* CsAgHg3 (Cmcm), (191) surface: ML-r²SCAN oxygen adsorption energy calculated with the r²SCAN functional 1.06 eV
* ZnFe₂ (P6₃/mmc, #194), (0001) surface: ML-RPBE DFT-RPBE CO adsorption energy -1.31 eV
* NiRuAs (P-62m), (11-21) surface: ML-r²SCAN hydrogen adsorption energy calculated with the r²SCAN functional -0.85 eV
* Cu₄CoY (F4̄3m, #216), (111) surface: ML-RPBE C adsorption energy (RPBE) 2.41 eV
* GaPdTm (Pnma, #62), (010) surface: ML-RPBE DFT-RPBE CO adsorption energy -1.14 eV
* Mo₃HfN₂ (Amm2, #38), (010) surface: an ML model of the study of adsorption in HSE06 (starting from r²SCAN's structures) ΔE_ads(OH) at the HSE06 level -1.71 eV
* V₂AgS₄ (P3m1, #156), (101̄1) surface: ML-r²SCAN hydrogen adsorption energy calculated with the r²SCAN functional -0.31 eV
* Sr2AgGa (Fm-3m), (100) surface: ML-r²SCAN DFT-r2SCAN NH₃ adsorption energy -0.64 eV